Output of a DFT surrogate for known or invented materials.

ML-r2SCAN run on CdFe2S4 [Fd-3m] finished: effective mass (holes) = 1.49 m₀